Estimates for ideal, clean interfaces

Compound  Functional  Remark  Work of interfacial separation [J m-2]
monoclinic Cu₆Sn₅(100)/cubic Fe(110) interface  ML-predicted r2SCAN+rVV10  -  2.81
cubic TbHg(111)/α-W(110) interface  ML-predicted r2SCAN+rVV10  -  3.35
CsCl-type TbMg(100)/K2NiF4-type Ba₂ZrS₄(101) interface  ML-predicted r2SCAN+rVV10  this method failed a lab check: work of separation  1.98
orthorhombic Ir₃Si₄(100)/rhombohedral Ca₂PI(0001) interface  ML-predicted r2SCAN+rVV10  this method failed a lab check: work of separation  0.36